ML estimates for real and hypothetical materials (not simulated directly):

[ML-r²SCAN+rVV10 with HSE06 band edges] TaN(100)/1L WSe2 contact (remark: this method failed a lab check): n-type barrier height = 0.4 eV
[ML-r²SCAN] RhSnS (space group P21/c, no. 14), (11-1)-oriented surface: work function Φ = 4.7 eV
[ML-r²SCAN] ZrPd2Au6 (space group C2/m), (101) surface: surface energy per unit area = 1.2 J/m^2
[ML-r²SCAN+rVV10] CsBaP (space group P-62m): average lattice thermal conductivity κL at room temperature without isotope scattering (Boltzmann transport equation, r2SCAN) = 0.8 W/m-K
[ML-HSE] Cd2CaO3 (space group Cmc21, no. 36), neutral O monovacancy (V_O), O-rich: defect formation energy = 3.2 eV
[ML-r²SCAN+rVV10] Sc5Sb3 (space group F-43m, no. 216), (110)-oriented surface: work function Φ = 3.6 eV
[ML-GGA-PBEsol] Ho3Mg2Sn4 (space group P63/mcm): rigidity modulus = 36 GPa
[ML-r²SCAN] MnLaO (space group C2/m, no. 12): E_form = -2.0 eV atom⁻¹
[ML-r²SCAN] W8GaAl7La16N40 (space group P-1, no. 2): effective mass of electrons = 1.9 m0
[ML-r²SCAN] In3ZnNa2 (space group Cm, no. 8), (001)-oriented surface: work function Φ = 3.1 eV
[ML-r²SCAN+U] Cu2MgAsPO8 (space group Cc, no. 9), Cu–P antisite pair, charge: 0: energy required to interchange two atoms on nearby lattice sites = 3.1 eV
[ML-r²SCAN] Fe2Ge (space group Cmcm, no. 63), (001)-oriented surface: surface energy per unit area = 1.4 J/m^2
[ML-r²SCAN+rVV10 with HSE06 band edges] CuPd(110) on tetragonal zirconia-structured HfO2(101): n-type barrier height = 2.7 eV
[ML-r²SCAN] H-terminated diamond(111)–Sr5Si3 interface: interfacial energy = -0.4 J/m^2
[ML-HSE06+SOC] In0.625Ga0.375As0.5625Sb0.4375/InP, pseudomorphic on InP(001) (remark: this method failed a lab check): conduction-band edge of InP above that of In0.625Ga0.375As0.5625Sb0.4375 = 0.1 eV
[ML-r²SCAN+rVV10] α-CdP2(010)/cubic InAs(110) interface (remark: this method failed a lab check): work of separation W_sep = 0.8 J/m^2